{"formula": "amorphous W77Fe23 (at.%)", "xc": "ML-DFT-r2SCAN", "remark": "a learned potential made the glass", "mass per unit volume [g/cc]": 16.5}
{"formula": "amorphous Ga2Ge34Te64 (at.%)", "xc": "ML-r²SCAN+rVV10", "remark": "a learned potential made the glass", "mass per unit volume [g/cc]": 5.4}
{"formula": "amorphous B0.59La0.41O0.6N0.6", "xc": "ML-r²SCAN+rVV10", "remark": "a learned potential made the glass", "mass per unit volume [g/cc]": 4.7}
{"formula": "amorphous Ge0.74B0.26O1.22N0.43", "xc": "ML-r²SCAN+rVV10", "remark": "a learned potential made the glass", "mass per unit volume [g/cc]": 3.7}
{"formula": "amorphous (SiO2)0.717(HfO2)0.214(Ta2O5)0.07", "xc": "ML-r²SCAN+rVV10", "remark": "a learned potential made the glass", "mass per unit volume [g/cc]": 4.1}
{"formula": "amorphous TiO2–Ta2O5 (90.1 mol% TiO2, 9.9 mol% Ta2O5)", "xc": "ML-r²SCAN+rVV10", "remark": "a learned potential made the glass", "mass per unit volume [g/cc]": 4.8}
{"formula": "amorphous Al72Si28 oxynitride with 43% N", "xc": "ML-r²SCAN+rVV10", "remark": "a learned potential made the glass", "mass per unit volume [g/cc]": 3.0}
{"formula": "amorphous Ni58Y6B36 (at.%)", "xc": "ML-DFT-r2SCAN", "remark": "a learned potential made the glass", "mass per unit volume [g/cc]": 7.3}